orthorhombic Sc$_{3}$Ni$_{6}$Rh$_{5}$ in No. 71, neutral Ni vacancy (VNi), at the Ni-rich extreme; ML-r2SCAN; E$_{f}$: 1.18 eV
tetragonal Cu$_{2}$MgIn$_{2}$S$_{5}$ in No. 122, neutral S vacancy (VS), at the S-rich extreme; ML-r²SCAN+rVV10; E$_{f}$: 2.49 eV
HfScZnC in Cmcm, neutral Zn vacancy, Zn-rich; ML-r2SCAN; E$_{f}$: 1.70 eV
Y8Sc4Sn2GeP9 in P-6m2, neutral P vacancy, P-rich; ML-r2SCAN; E$_{f}$: 3.63 eV
hexagonal Y$_{3}$AgSnBi$_{7}$ in No. 173, neutral Sn vacancy (VSn), at the Sn-rich extreme; ML-r2SCAN; E$_{f}$: 0.56 eV
C-type Sm$_{2}$O$_{3}$, neutral O vacancy (VO), at the O-rich extreme; ML-r2SCAN; E$_{f}$: 6.84 eV
trigonal BiRu$_{2}$O$_{6}$ in No. 162, neutral O vacancy (VO), at the O-rich extreme; ML-r2SCAN; E$_{f}$: 2.96 eV
tetragonal K$_{2}$ZnGeO$_{4}$ in No. 121, neutral O vacancy (VO), at the O-rich extreme; ML-r²SCAN+rVV10; E$_{f}$: 4.01 eV
trigonal Ni$_{4}$IrSi$_{3}$ in No. 162, neutral Ni vacancy (VNi), at the Ni-rich extreme; ML-r2SCAN; E$_{f}$: 0.88 eV
cubic Ir in No. 225, neutral vacancy (VIr), at the Ir-rich extreme; ML-r2SCAN; E$_{f}$: 1.88 eV
tetragonal Ti$_{5}$Ru$_{4}$In in No. 123, neutral In vacancy (VIn), at the In-rich extreme; ML-r2SCAN; E$_{f}$: 1.95 eV
NiPtF6 in R-3, neutral Pt vacancy, Pt-rich; ML-r2SCAN; E$_{f}$: 9.42 eV
orthorhombic Y$_{2}$PtZn in No. 38, neutral Pt vacancy (VPt), at the Pt-rich extreme; ML-r2SCAN; E$_{f}$: 3.16 eV
triclinic C$_{14}$H$_{8}$Cl$_{2}$N$_{2}$O$_{4}$ in No. 2, neutral O vacancy (VO), at the O-rich extreme; ML-r2SCAN; E$_{f}$: 1.93 eV
CdSn2O5 in P-1, neutral Sn vacancy, Sn-rich; ML-r2SCAN; E$_{f}$: 9.31 eV
cubic RbZnF$_{3}$ in No. 221, neutral Zn vacancy (VZn), at the Zn-rich extreme; ML-r²SCAN+U; E$_{f}$: 8.23 eV
LaFe4Pd4 in P3, neutral Fe vacancy, Fe-rich; ML-r2SCAN; E$_{f}$: 0.92 eV
monoclinic Li$_{3}$YO$_{4}$ in No. 13, neutral O vacancy (VO), at the O-rich extreme; ML-r²SCAN+rVV10; E$_{f}$: 1.12 eV
orthorhombic Lu$_{6}$Ge$_{4}$Se$_{17}$ in No. 68, neutral Ge vacancy (VGe), at the Ge-rich extreme; ML-r2SCAN; E$_{f}$: 2.37 eV
MnRh6Ga5 in Cmmm, neutral Mn vacancy, Mn-rich; ML-r2SCAN; E$_{f}$: 1.26 eV
Ca2AcCuS4 in Cmcm, neutral Cu vacancy, Cu-rich; ML-r²SCAN+rVV10; E$_{f}$: 0.90 eV
NaInB2S5 in P3m1, neutral S vacancy, S-rich; ML-r2SCAN; E$_{f}$: 1.88 eV
tetragonal Li$_{2}$SnN$_{2}$ in No. 122, neutral N vacancy (VN), at the N-rich extreme; ML-r2SCAN; E$_{f}$: 1.70 eV
NbNiAl in F-43m, neutral Nb vacancy, Nb-rich; ML-r2SCAN; E$_{f}$: 4.27 eV
monoclinic YAgThTe$_{4}$ in No. 10, neutral Te vacancy (VTe), at the Te-rich extreme; ML-r2SCAN; E$_{f}$: 2.78 eV
La3GaSe2 in Immm, neutral Ga vacancy, Ga-rich; ML-r²SCAN+rVV10; E$_{f}$: 1.34 eV
hexagonal Ca$_{4}$Ta$_{2}$O$_{9}$ in No. 176, neutral O vacancy (VO), at the O-rich extreme; ML-r2SCAN; E$_{f}$: 6.40 eV
tetragonal HfSnSb in No. 129, neutral Sb vacancy (VSb), at the Sb-rich extreme; ML-r2SCAN; E$_{f}$: 2.18 eV
rhombohedral BiNiO$_{3}$ in No. 161, neutral O vacancy (VO), at the O-rich extreme; ML-r²SCAN+U; E$_{f}$: 1.41 eV
SrTiO3 in Amm2, neutral Ti vacancy, Ti-rich; ML-r2SCAN; E$_{f}$: 14.21 eV
trigonal Ba$_{2}$RhPd in No. 164, neutral Rh vacancy (VRh), at the Rh-rich extreme; ML-r2SCAN; E$_{f}$: 0.13 eV
Ge7ZrO16 in P1, neutral Zr vacancy, Zr-rich; ML-r2SCAN; E$_{f}$: 16.05 eV